Estimated by a model fitted to DFT

cubic Au (100) with a hexagonal Pt₂Si₃ (101̄0) overlayer was studied in estimated r2SCAN+rVV10, where its work per unit area to separate the interface into two free surfaces equals 2.37 J m-2. Within estimated r2SCAN+rVV10, P42/m PdS(101) on P-3m1 MgCl2(0001) is found to have a work per unit area to separate the interface into two free surfaces of 0.2 J m-2. P4/nmm BiOBr(001) on Fm-3m CaF2(110) was studied in estimated r2SCAN+rVV10, where its work per unit area to separate the interface into two free surfaces equals 0.23 J m-2. Within estimated r2SCAN+rVV10, cubic GaSb (110) with an orthorhombic LiB₃O₅ (100) overlayer is found to have a work per unit area to separate the interface into two free surfaces of 0.48 J m-2. hexagonal Pd₂Si (101̄0) with a cubic HgPo (110) overlayer was studied in estimated r2SCAN+rVV10, where its work per unit area to separate the interface into two free surfaces equals 1.9 J m-2. Within estimated r2SCAN+rVV10, Cu(001) on Nb2C(0001) (anti-CdI2 structure) (remark: this method has passed no lab check, and failed one on pairs that react) is found to have a reversible work per unit area to separate the interface into two free surfaces of 4.18 J m-2. Within estimated r2SCAN+rVV10, orthorhombic BaSiN₂ (010) with a hexagonal Mg (0001) overlayer (remark: this method failed a lab check: work of separation) is found to have a work per unit area to separate the interface into two free surfaces of 0.32 J m-2. C2/m TaTe2(20-1) on R-3m KHoS2(10-14) was studied in estimated r2SCAN+rVV10 (remark: this method failed a lab check: work of separation), where its work per unit area to separate the interface into two free surfaces equals 0.36 J m-2.